# Approximate values from a learned model for possibly hypothetical materials

[ML-r²SCAN] Bi4Zr12Ra2Sb2P (space group R32): second-order elastic constant C13 = 46 GPa
[ML-r²SCAN] Y3Zn12Si2NiSe (space group P6/mmm): second-order elastic constant C13 = 56 GPa
[ML-r²SCAN] Ni2CaSr (space group Amm2): second-order elastic constant C13 = 25 GPa
[ML-r²SCAN] CaPtZnSe2 (space group P1): second-order elastic constant C13 = 39 GPa
[ML-r²SCAN] Ge5Si (space group Cmmm): second-order elastic constant C13 = 43 GPa
[ML-r²SCAN] Nb3PtSe6 (space group P4/mmm): second-order elastic constant C13 = 45 GPa
[ML-r²SCAN] PbCuOF4 (space group Pbcm): second-order elastic constant C13 = 41 GPa
[ML-r2SCAN+rVV10] CdPd2Te6 (space group Pbca): second-order elastic constant C13 = 40 GPa
[ML-r²SCAN] PdCo4S8 (space group C2/m): second-order elastic constant C13 = 52 GPa
[ML-r²SCAN] La2TiFeAg10Bi6O14 (space group P-4m2): second-order elastic constant C13 = 64 GPa
[ML-r²SCAN] Ga2W3Si4 (space group C2): second-order elastic constant C13 = 101 GPa
[ML-r2SCAN+rVV10] MgPNS2 (space group R-3): second-order elastic constant C13 = 14 GPa